Source of all values: a machine-learned model estimating the named method's output, not calculations or measurements. Some random noise has been added.

The ML-HSE06 prediction for the binding energy of the added interstitial of a single tungsten interstitial bound to the vacancy-centred N2V cluster in diamond-cubic Ge (Fd-3m) (remark: all defects neutral) is about 5.0 eV.
Turning to the complex formed by substitutional ruthenium on the germanium site and substitutional bismuth on the germanium site (RuGe–BiGe) in zincblende SiGe (alloy with ordered site occupancy), the ML-HSE06 binding energy (positive if bound) for neutral defects amounts to about 1.6 eV.
Modelling P on Ge's site next to interstitial W in diamond-cubic Ge (Fd-3m) with ML-HSE06, one finds that the binding energy (positive if they attract) (between neutral defects) is about 0.5 eV.
System: a vacancy whose nearest neighbours include one S and two Mg in Si (silicon) (remark: all defects neutral); functional: ML-HSE06; cumulative binding energy: about 6.3 eV.
Entry for one ruthenium atom in an interstitial position held at a vacant site bordered by four Sn in substitutional positions in elemental silicon-I: ML-HSE06 interstitial detachment energy (cost of moving the added interstitial far from the cluster, all species neutral) = about 1.9 eV.
The table lists the ML-HSE06 binding energy (positive if they attract) (between neutral defects) for the Y–Sc complex (Y_Si–Sc_i) in elemental silicon (Si) as 2.6 eV.
